# ML estimates for real and hypothetical materials (not calculations)

Within ML-r2SCAN+rVV10, melt-quenched amorphous B2O3-La2O3-Sc2O3 (28 mol% La2O3 and 21 mol% Sc2O3, balance B2O3) (remark: a learned potential made the glass) is found to have an E-modulus of 78 GPa.
amorphous B31In25Se44 was studied in ML-r2SCAN+rVV10 (remark: a learned potential made the glass), where its E-modulus equals 36.6 GPa.
Within ML-r2SCAN+rVV10, melt-quenched amorphous S30Te28Ga22Se20 (remark: a learned potential made the glass) is found to have an E-modulus of 24.8 GPa.
Within ML-r2SCAN+rVV10, amorphous La68Al32 oxide (remark: a learned potential made the glass) is found to have an E-modulus of 86 GPa.
melt-quenched amorphous SnO2-ZrO2-Ga2O3 (molar ratio 46.3:40.7:13) was studied in ML-r2SCAN+rVV10 (remark: a learned potential made the glass), where its E-modulus equals 130 GPa.
Within ML-DFT-r2SCAN, a-Al65B33C2 (remark: a learned potential made the glass; the modulus is about 15% above a fully relaxed glass's) is found to have an E-modulus of 125 GPa.
amorphous B42Te32H17C9 at 1.638 g/cm³ was studied in ML-r2SCAN+rVV10 (remark: a learned potential made the glass), where its E-modulus equals 39.5 GPa.
Within ML-DFT-r2SCAN, a-Ti55Zr39Ni6 (remark: a learned potential made the glass; the modulus is about 15% above a fully relaxed glass's) is found to have an E-modulus of 73 GPa.
melt-quenched amorphous GeO2-Ga2O3-ZnO (molar ratio 50.3:17:32.7) was studied in ML-r2SCAN+rVV10 (remark: a learned potential made the glass), where its E-modulus equals 82 GPa.
Within ML-DFT-r2SCAN, amorphous Fe59B23Y18 (remark: a learned potential made the glass; the modulus is about 15% above a fully relaxed glass's) is found to have an E-modulus of 111 GPa.
Within ML-r2SCAN+rVV10, amorphous Ga40As38In22 oxide (remark: a learned potential made the glass) is found to have an E-modulus of 85 GPa.
melt-quenched amorphous SnO2-Ga2O3-Al2O3 (molar ratio 70.1:22.7:7.1) was studied in ML-r2SCAN+rVV10 (remark: a learned potential made the glass), where its E-modulus equals 134 GPa.
Within ML-r2SCAN+rVV10, melt-quenched amorphous Se53Sb30S17 (remark: a learned potential made the glass) is found to have an E-modulus of 19.1 GPa.
Within ML-r2SCAN+rVV10, melt-quenched amorphous As44Se26Te18Ga12 (remark: a learned potential made the glass) is found to have an E-modulus of 23.2 GPa.
amorphous Si9S79Se12 was studied in ML-r2SCAN+rVV10 (remark: a learned potential made the glass), where its E-modulus equals 10.6 GPa.
Within ML-DFT-r2SCAN, a-La68Zr20P12 (remark: a learned potential made the glass; the modulus is about 15% above a fully relaxed glass's) is found to have an E-modulus of 36.2 GPa.
Within ML-r2SCAN+rVV10, melt-quenched amorphous HfO2-Al2O3-La2O3 (molar ratio 56.1:27.3:16.5) (remark: a learned potential made the glass) is found to have an E-modulus of 122 GPa.
melt-quenched amorphous Zr0.54La0.46O1.08N0.46 was studied in ML-r2SCAN+rVV10 (remark: a learned potential made the glass), where its E-modulus equals 102 GPa.
melt-quenched amorphous In2O3-TiO2-MgO (molar ratio 50.4:45.1:4.5) was studied in ML-r2SCAN+rVV10 (remark: a learned potential made the glass), where its E-modulus equals 111 GPa.
amorphous Hf61Ta39 oxide was studied in ML-r2SCAN+rVV10 (remark: a learned potential made the glass), where its E-modulus equals 128 GPa.
Within ML-r2SCAN+rVV10, amorphous Si47Co22Ge22Al9 oxide (remark: a learned potential made the glass) is found to have an E-modulus of 62 GPa.
Within ML-DFT-r2SCAN, a-Fe65B22Ta13 (remark: a learned potential made the glass; the modulus is about 15% above a fully relaxed glass's) is found to have an E-modulus of 182 GPa.
amorphous Zr64La36 oxynitride with 20% N was studied in ML-r2SCAN+rVV10 (remark: a learned potential made the glass), where its E-modulus equals 111 GPa.
Within ML-r2SCAN+rVV10, melt-quenched amorphous Se77Sb12Ge11 (remark: a learned potential made the glass) is found to have an E-modulus of 14.8 GPa.
Within ML-r2SCAN+rVV10, amorphous In71Si15Ge9Hf5 oxide (remark: a learned potential made the glass) is found to have an E-modulus of 100 GPa.
Within ML-r2SCAN+rVV10, amorphous Si16H33C33N18 at 2.329 g/cm³ (remark: a learned potential made the glass) is found to have an E-modulus of 160 GPa.
Within ML-DFT-r2SCAN, a-Co88B7Si5 (remark: a learned potential made the glass; the modulus is about 15% above a fully relaxed glass's) is found to have an E-modulus of 160 GPa.
Within ML-DFT-r2SCAN, a-Fe92B5Co3 (remark: a learned potential made the glass; the modulus is about 15% above a fully relaxed glass's) is found to have an E-modulus of 150 GPa.
Within ML-r2SCAN+rVV10, melt-quenched amorphous Se58Ge26Sc16 (remark: a learned potential made the glass) is found to have an E-modulus of 27.9 GPa.
Within ML-DFT-r2SCAN, melt-quenched amorphous W59P26Si15 (remark: a learned potential made the glass; the modulus is about 15% above a fully relaxed glass's) is found to have an E-modulus of 211 GPa.
amorphous Hf83Y11La6 oxide was studied in ML-r2SCAN+rVV10 (remark: a learned potential made the glass), where its E-modulus equals 140 GPa.
Within ML-r2SCAN+rVV10, melt-quenched amorphous Ag56S24Ge13Te7 (remark: a learned potential made the glass) is found to have an E-modulus of 42.9 GPa.